crystal & theory & remark & estimated gap without tail states [eV] \\
\hline
melt-quenched amorphous S-Sb-Ge-Ga (22 at.% Sb, 20 at.% Ge and 12 at.% Ga, balance S) & ML-HSE06 hybrid DFT & a learned potential made the glass & 1.84 \\
melt-quenched amorphous S-Ge-Sb-Ga (31 at.% Ge, 17 at.% Sb and 11 at.% Ga, balance S) & ML-HSE06 hybrid DFT & a learned potential made the glass & 1.73 \\